RhCu7O12 (Im-3, cubic) / ML-r2SCAN shifted to the HSE06 gap / long-wavelength refractive index: 4.15
BaPuF5 (P4/mmm, tetragonal) / ML-r2SCAN shifted to the HSE06 gap / long-wavelength refractive index: 1.578
CuCd2GaS4 (P2) / ML-r2SCAN shifted to the HSE06 gap / long-wavelength refractive index: 2.42
Mg6Mn3N7 (P-1, triclinic) / ML-r2SCAN shifted to the HSE06 gap / long-wavelength refractive index: 3.03
BeHg2CdTe4 (P2_1/c, monoclinic) / ML-r2SCAN+rVV10 shifted to the HSE06 gap / long-wavelength refractive index: 3.06
Zn4OF6 (P-1, triclinic) / ML-r2SCAN+U shifted to the HSE06 gap / long-wavelength refractive index: 1.585
K2MnSn3O8 (R3m, rhombohedral) / ML-r2SCAN+U shifted to the HSE06 gap / long-wavelength refractive index: 1.77
Rb4CoSnCl8 (P1, triclinic) / ML-r2SCAN+U+rVV10 shifted to the HSE06 gap / long-wavelength refractive index: 1.73
CrInMo2O8 (C2/c, monoclinic) / ML-r2SCAN shifted to the HSE06 gap / long-wavelength refractive index: 2.54
BaZr6O13 (P-1, triclinic) / ML-r2SCAN shifted to the HSE06 gap / long-wavelength refractive index: 2.02
ZrTeS4 (P2/m) / ML-r2SCAN+rVV10 shifted to the HSE06 gap / long-wavelength refractive index: 3.45
Ba5Pt2S9 (P321, trigonal) / ML-r2SCAN shifted to the HSE06 gap / long-wavelength refractive index: 2.51